Estimates, from a fitted model

Each compound, then its ML-estimated E_g [eV]
Pnnm Ba0.84Sr2.16Ga2As4 = 0.9
LiGaS1.8O0.2 = 3.9
La4GaSbSe9 = 1.6
AgGa0.67In0.33Te2 = 1.2
Mg3SnSb2Se8 = 1.2
In<sub>2</sub>S<sub>2</sub>Se = 2.0
Ag<sub>2</sub>Bi<sub>2</sub>Cl<sub>8</sub>Fe<sub>2</sub>O<sub>3</sub> = 1.9
YTaTe2O8 = 3.7
CoO<sub>6</sub>Sr<sub>3</sub>V = 1.3
FO<sub>4</sub>Y<sub>3</sub> = 6.2
Pr₆Cd₃Se₁₀I = 1.9
AgLaO<sub>2</sub> = 3.6
CrClO2F4 = 2.6
B<sub>2</sub>La<sub>8</sub>Se<sub>15</sub> = 1.8
CsS<sub>3</sub>ScSr (Cmcm, #63) = 3.1
CdNaSe<sub>3</sub>Sm = 2.3
AgYSiTe<sub>0.6</sub>Se<sub>3.4</sub> = 1.9
Ge<sub>5</sub>Li<sub>4</sub>Se<sub>12</sub> = 2.2
B<sub>2</sub>Ba<sub>2</sub>O<sub>5</sub> = 5.5
MnO<sub>10</sub>OsRuSr<sub>4</sub> = 0.53
BiCuSe<sub>6</sub>Si<sub>2</sub> = 1.2
BaRbF3 = 9.9
Al<sub>0.66</sub>In<sub>0.34</sub>N = 3.5
Ca0.67Ba0.33ZnSO = 3.7